Crystal & Space group & Case & Theory & Remark & Result \\
\hline
Pt$_{2}$ZnNi$_{4}$Ge & I4/mmm & - & ML-r²SCAN & - & shear modulus μ 76 GPa \\
amorphous Ga2Zr2O7 on monolayer MoS2 & - & - & ML-r²SCAN with hybrid band edges & a learned potential made the glass; this method failed a lab check & conduction band offset (barrier for electrons) 1.52 eV \\
largely disordered AuTi on amorphous Al2O3 with 2 O/nm² between them & - & - & ML-r²SCAN & a learned potential made the glass & rigid work of separation 2.70 J m⁻² \\
CuRu$_{3}$ & P$\bar{3}$1m & (2$\bar{1}$$\bar{1}$1) surface plane & ML-r²SCAN & - & γ$_{surf}$ 2.34 J m⁻² \\
ZnErRbSe$_{3}$ & Imm2 & T/K = 300 & ML-r²SCAN+rVV10 & - & κ$_{lat}$ without phonon-isotope scattering 1.69 W/mK \\
Hf2AuO & Cmcm & (130) surface & ML-r²SCAN & - & vacuum work function 3.73 eV \\
SiMnS$_{4}$ & C2/m & - & ML-r²SCAN+rVV10 & - & formation energy -0.69 eV atom⁻¹ \\
Bi$_{4}$Mn$_{3}$Ba$_{6}$B$_{2}$Se$_{12}$S$_{6}$ & C2/c & - & ML-r²SCAN+U & - & effective mass of a hole (m*$_{h}$) 5.3 m0 \\
bilayer Pd3U2Te2 & - & - & ML-r²SCAN+rVV10 & this method failed a lab check & work of separation 0.397 J m⁻² \\
NiSrO$_{2}$ & Cmcm & (010) surface plane, from the bulk band edges & ML-HSE06 & - & ionization potential (IP) 3.24 eV \\
Ca$_{3}$BHPt$_{3}$O$_{8}$ & Cmc2$_{1}$ & - & ML-HSE06 & - & high-frequency relative permittivity 5.61 \\
GaRh$_{4}$Mg$_{3}$ & P4/mmm & - & ML-r²SCAN & - & predicted energy band gap 0.00 eV \\
tin in cobalt at 700 K & - & - & ML-r²SCAN & - & grain-boundary segregation free energy ΔG$_{seg}$ -0.64 eV \\
PbBiTaRa$_{2}$O$_{4}$ & Cc & - & ML-r²SCAN & - & bulk elastic modulus 50.2 GPa \\
PtSnO$_{6}$C & P6$_{3}$mc & - & ML-r²SCAN+rVV10 & - & shear modulus μ 50 GPa \\
Nb$_{8}$P$_{3}$SeO$_{4}$ & R$\bar{3}$m & - & ML-r²SCAN & - & bulk elastic modulus 176 GPa \\